Estimated by a model fitted to DFT

According to ML-predicted HSE06, La substituting for Hf with the Fe_i defect as its nearest neighbour in ferroelectric orthorhombic HfO2 has a pair binding energy at total charge -1 of 0.29 eV.